Learned estimates of DFT results for possibly hypothetical materials (not simulated directly):

With ML-DFT-r2SCAN, we obtain for Hf<sub>2</sub>IrTi<sub>3</sub> in P6<sub>3</sub>/mmc, no. 194 a resistivity ρ at 300 K of 108 micro-ohm cm.
With ML-r2SCAN, over all directions, we obtain for B<sub>2</sub>S<sub>2</sub>Si<sub>3</sub>Te<sub>12</sub>Ti<sub>3</sub> in C2/m, no. 12 a conduction-band effective mass of 0.99 m_e.
With ML-DFT-r2SCAN, we obtain for YZnHfN3 in Pmmn a formation enthalpy of -1.42 eV/atom.
With ML-DFT-HSE06, we obtain for Y9Hf2Ti3MnO24 in P-1 a formation enthalpy of -3.52 eV/atom.
With ML-DFT-r2SCAN, we obtain for AlAsBeSe in P3m1, no. 156 an electronic dielectric permittivity ε<sub>el</sub> (r2SCAN meta-GGA) of 6.88.
Calculations on Al<sub>3</sub>Ge<sub>3</sub>MnSSe<sub>3</sub> in Cc, no. 9 with ML-DFT-r2SCAN yield a static relative permittivity of 11.0.
Calculations on Ce(111) on YF3(111) (β-YF3 structure) with ML-r2SCAN+rVV10 (remark: this method failed a lab check) yield a W<sub>sep</sub> of 0.99 J m⁻².
With ML-DFT-r2SCAN, we obtain for TiTa3 on amorphous HfSiO4 (remark: a learned potential made the glass; this method failed a lab check) an effective workfunction Φ<sub>eff</sub> of 4.06 eV.